amorphous S0.34Ge0.33Se0.33 | ML-r2SCAN+rVV10 (remark: a learned potential made the glass) | density: 3.4 g/cm³
amorphous silicon scandium zirconium oxynitride (Si0.36Sc0.35Zr0.29O1.238N0.391) | ML-r2SCAN+rVV10 (remark: a learned potential made the glass) | density: 3.9 g/cm³
amorphous Hf56Pt28Zr9Ta7 oxide | ML-r2SCAN+rVV10 (remark: a learned potential made the glass) | density: 8.7 g/cm³
amorphous Si53Hf27Zr20 oxynitride with 50% N | ML-r2SCAN+rVV10 (remark: a learned potential made the glass) | density: 5.4 g/cm³
amorphous Zn0.58Si0.22Sc0.2Ox | ML-r2SCAN+rVV10 (remark: a learned potential made the glass) | density: 4.4 g/cm³
amorphous Sc0.8Si0.13K0.07Ox | ML-r2SCAN+rVV10 (remark: a learned potential made the glass) | density: 3.6 g/cm³
amorphous Se0.66In0.18As0.12Ag0.04 | ML-r2SCAN+rVV10 (remark: a learned potential made the glass) | density: 5.1 g/cm³
amorphous Y0.38Si0.37Sn0.25Ox | ML-r2SCAN+rVV10 (remark: a learned potential made the glass) | density: 4.6 g/cm³
amorphous Fe80Mg14Ti6 oxide | ML-r2SCAN+rVV10 (remark: a learned potential made the glass) | density: 4.8 g/cm³
amorphous Sn49In21Zr20W10 oxide | ML-r2SCAN+rVV10 (remark: a learned potential made the glass) | density: 6.5 g/cm³
amorphous La0.37Al0.29Ti0.18Ta0.16Ox | ML-r2SCAN+rVV10 (remark: a learned potential made the glass) | density: 5.6 g/cm³
amorphous In0.74Ti0.14Sn0.12Ox | ML-r2SCAN+rVV10 (remark: a learned potential made the glass) | density: 6.5 g/cm³
amorphous silicon aluminum boron oxynitride (Si0.75Al0.16B0.09O1.685N0.127) | ML-r2SCAN+rVV10 (remark: a learned potential made the glass) | density: 2.3 g/cm³
amorphous Fe0.62Zr0.28Ti0.1 | ML-r²SCAN (remark: a learned potential made the glass) | density: 7.0 g/cm³
amorphous Mo0.68Ta0.23Co0.09 | ML-r²SCAN (remark: a learned potential made the glass) | density: 11.6 g/cm³
amorphous In0.64Ga0.24Ta0.12Ox | ML-r2SCAN+rVV10 (remark: a learned potential made the glass) | density: 6.8 g/cm³